Machine-learning estimates, not calculations

formula & system & method & remark & ε(+1/0) measured down from the conduction band edge [eV] \\
\hline
4H-SiC & Ti on Si's site next to interstitial Ni & ML-HSE06 & shallow levels aren't counted & 2.12 \\